Surrogate-model predictions for real and hypothetical materials.

When the (011) facet of monoclinic AlSi in P2$_1$/m is calculated with ML-r²SCAN, the specific surface energy is 0.9 J m⁻².
When Sc3Cu4Zr4 in R32 is calculated with ML-r²SCAN, the intrinsic resistivity at 300 K is 109 μΩ cm.
We ran ML-HSE06 with spin–orbit coupling on a CdTe/CdSeTe (Te content 43.75%) heterostructure, pseudomorphic on AlSb(001) (remark: this method failed a lab check) and found that its ΔE$_c$ (CdSe$_{0.5625}$Te$_{0.4375}$ relative to CdTe) is -0.5 eV.
When tetragonal AuMg in P4/mmm is calculated with ML-PBEsol with spin–orbit coupling, the intrinsic resistivity at 300 K is 6 μΩ cm.